Approximate values: calculated results with some random noise added.

For the Ge_Ga-V_Ga complex in hexagonal gallium nitride, we find the approximate HSE06 hybrid DFT binding energy E_b (isolated defects minus complex) for neutral defects to be 2.7 eV.
For the B_Ga-V_As complex in zinc-blende gallium arsenide (F-43m) (remark: B_Ga–v_As can rearrange into a lower defect; v_As can rearrange into a lower defect), the binding energy E_b (isolated defects minus complex) for neutral defects expected from approximate HSE06 hybrid DFT is -0.18 eV.
The binding energy E_b (isolated defects minus complex) for neutral defects that approximate HSE06 hybrid DFT assigns to the C_Si-C_Si complex in alpha-quartz silica (P3_221) (remark: C_Si–C_Si(0) may not be converged) is about -0.5 eV.
The short answer is that the approximate HSE06 hybrid DFT binding energy E_b (isolated defects minus complex) for neutral defects for the S_N-V_N complex in wurtzite aluminum nitride is about 1.68 eV.
For reference, the approximate HSE06 hybrid DFT binding energy E_b (isolated defects minus complex) for neutral defects for Sn on Si's site next to interstitial O in diamond cubic Si (Fd-3m) is about 0.10 eV.
For reference, the approximate HSE06 hybrid DFT binding energy E_b (isolated defects minus complex) for neutral defects for the Ge_Ga-Mg_Ga complex in wurtzite gallium nitride (P6_3mc) is 3.49 eV.
For the Mg_Si-Ti_Si complex in 4H-silicon carbide, approximate HSE06 hybrid DFT gives the binding energy E_b (isolated defects minus complex) for neutral defects as 0.23 eV.
Note that the approximate HSE06 hybrid DFT binding energy E_b (isolated defects minus complex) for neutral defects for the As_N-N_i complex in hexagonal gallium nitride is about -0.61 eV.
The value we adopt for the approximate HSE06 hybrid DFT binding energy E_b (isolated defects minus complex) for neutral defects of the Ba_Hf-Mg_Hf complex in baddeleyite-type hafnia (remark: the host may rearrange around Ba_Hf–Mg_Hf(0); the host may rearrange around Ba_Hf(0)) is about 1.39 eV.
The predicted binding energy E_b (isolated defects minus complex) for neutral defects for the Be_Ga-P_N complex in wurtzite gallium nitride (remark: Be_Ga–P_N can rearrange into a lower defect), using approximate HSE06 hybrid DFT, is about 1.25 eV.
For a system consisting of the Ba_Hf-Cu_i complex in m-hafnia (remark: the host may rearrange around Ba_Hf(0)), the approximate HSE06 hybrid DFT binding energy E_b (isolated defects minus complex) for neutral defects is about 5.22 eV.
For the F_O-Si_Ga complex in IGZO (InGaZnO4) (P2/m, an ordered alloy), approximate HSE06 hybrid DFT gives the binding energy E_b (isolated defects minus complex) for neutral defects as -0.81 eV.
Based on approximate HSE06 hybrid DFT, the binding energy E_b (isolated defects minus complex) for neutral defects for the Mg_Hf-S_O complex in baddeleyite-type hafnia is estimated at 3.4 eV.
Q: What is the approximate HSE06 hybrid DFT binding energy E_b (isolated defects minus complex) for neutral defects for the Ga_Si-N_Si complex in silicon-I? A: about 1.67 eV.
